Estimated by a model fitted to DFT

HfW$_{2}$ (110) grown on CuAl (10$\bar{1}$) was studied in ML-predicted r2SCAN+rVV10, where its W$_{sep}$ equals 4.2 J/m². Within ML-predicted r2SCAN+rVV10, R3m KNO3(11-20) on P21/m Y2S3(10-1) is found to have a W$_{sep}$ of 0.62 J/m².